- amorphous Nb69W31 oxide: ML-r2SCAN+rVV10 (remark: a learned potential made the glass) mass per unit volume 4.3 g/cm^3
- interface of β-(AlxGa1−x)2O3 (x = 0.375) with β-(AlxGa1−x)2O3 (x = 0.625), (−201) orientation, at the in-plane lattice constant of β-Ga2O3: an ML model of a dielectric-dependent hybrid+SOC (remark: this method failed a lab check) Ev(first layer) - Ev(second layer) 0.2 eV
- InGaP2(001) contacted by Zr6FeAl2: ML-r2SCAN with HSE06 band edges (remark: this method failed a lab check) n-type SBH 0.7 eV
- Al4 Ge1 O8 (P21, #4): ML-HSEsol ΔEf -2.9 eV/atom
- Ge2 Mg1 P4 Zn1 (I-4, #82): ML-r2SCAN+rVV10 ΔEf -0.3 eV/atom
- Au3Ag on amorphous ZrO2: ML-r2SCAN (remark: a learned potential made the glass) unrelaxed work of separation 0.6 J/m^2
- interface of AlxGa1−xN (x = 0.4375) with InAs, (0001) orientation, at the in-plane lattice constant of Al0.375Ga0.625N: ML-HSE06+SOC (remark: this method failed a lab check) Ec(second layer) - Ec(first layer) -1.3 eV
- TlPb on amorphous HfO2: ML-r2SCAN (remark: a learned potential made the glass; this method failed a lab check) WF_eff 4.0 eV